Estimates, from a fitted model

For each compound: ML-estimated volume per atom [Å³]; ML-estimated bulk modulus [GPa]; ML-estimated thermal conductivity κ [W/(m K)]; ML-estimated Debye temperature [K]
NaLuAs<sub>2</sub> [Pnma] is 22.1 53 4.36 232
ReH<sub>4</sub>N<sub>2</sub>Cl<sub>4</sub>F<sub>3</sub> is 15.62 11.8 1.00 186
Y<sub>2</sub>B<sub>5</sub>F<sub>21</sub> is 13.41 26.8 3.43 324
Tm<sub>3</sub>B<sub>2</sub>Li<sub>7</sub> is 20.3 28.6 22.2 250
LiKY<sub>2</sub>Mo<sub>4</sub>O<sub>16</sub> is 13.57 76 2.77 351
Ag<sub>3</sub>Nd<sub>3</sub>B<sub>4</sub>O<sub>12</sub> is 12.59 108 1.88 342
Al<sub>2</sub>Si<sub>3</sub>H<sub>2</sub>O<sub>10</sub> is 10.48 61 4.91 662
LaBiCu is 26.0 64 1.97 229
Rb6Sn3PtI4Cl18 is 32.3 12.4 0.446 133
Nd2CaMgO5 is 13.34 130 2.20 466
LuCl<sub>2</sub> is 25.1 26.4 7.3 190
Sm<sub>2</sub>Cd<sub>2</sub>Tl<sub>2</sub>Bi<sub>2</sub>Se<sub>9</sub> is 27.9 44.9 0.54 183
Hf<sub>2</sub>CoB<sub>12</sub> is 8.25 237 30.8 726
CoPH<sub>4</sub>FO<sub>3</sub> is 9.66 36.0 2.03 403
Si<sub>4</sub>PH<sub>6</sub>AuO<sub>2</sub>F<sub>6</sub> is 14.30 12.4 1.54 207
Zr<sub>6</sub>Ga<sub>2</sub>Zn is 20.5 100 11.7 311
La7Ir2.45In0.55 is 30.0 48.1 0.67 158
O<sub>2</sub>C<sub>3</sub>N<sub>4</sub>H<sub>5</sub>SCl<sub>2</sub> is 12.36 12.2 1.57 257
CuAsH<sub>4</sub>O<sub>5</sub>Cl is 11.02 33.3 2.34 335
Rb<sub>2</sub>Co(SeO<sub>4</sub>)<sub>2</sub> is 16.27 35.9 1.60 273
Sr<sub>2</sub>SmOsO<sub>6</sub> is 14.07 140 2.26 390
Al<sub>2</sub>Sr<sub>5</sub>I<sub>16</sub> is 41.8 15.3 0.403 120
OCoGe is 11.99 140 6.6 476
SrP<sub>2</sub>RuO<sub>7</sub> is 12.93 59 2.45 389
Nb<sub>4</sub>Ni<sub>2</sub>C<sub>0.96</sub>N<sub>0.04</sub> is 14.05 232 6.4 379
Ag2SbS3F is 21.4 27.4 0.343 155
SrCrH2S3 is 17.98 35.6 1.44 291
Mg<sub>2</sub>CeTi<sub>4</sub>O<sub>12</sub> is 11.20 160 3.11 583
H<sub>2</sub>KCO<sub>3</sub>SeF<sub>3</sub> is 13.03 19.0 0.90 240
Pr<sub>2</sub>Ta<sub>8</sub>Ru is 20.4 135 9.0 215
BaSO<sub>3</sub> is 16.12 52 2.42 295
Na<sub>3</sub>BiPCO<sub>7</sub> is 13.01 52 1.13 344